Machine-learning estimates for possibly hypothetical materials (not simulated directly).

Crystal, Method, Remark, Separation energy per unit area [J m-2]
two-layer ZnSO3(H2O), ML-r2SCAN+rVV10, this method failed a lab check, 0.365
two-layer V2PdSe6, ML-r2SCAN+rVV10, this method failed a lab check, 0.378